Surrogate-model predictions

I4/mcm Co₂B(101) deposited on P6̄m2 WC(112̄0) by surrogate r²SCAN+rVV10 -> work of separation 4.4 J/m²
P4/mmm CoPt(100) on Ccce AuSn4(001) by surrogate r²SCAN+rVV10 -> work of separation 3.05 J/m²
P6/mmm LaCu2(0001) on Pm-3n Nb3Pt(111) by surrogate r²SCAN+rVV10 -> work of separation 4.08 J/m²
I4/mmm Gd2BiO2(001) on Pm-3m LaPd3(100) by surrogate r²SCAN+rVV10 -> work of separation 3.23 J/m²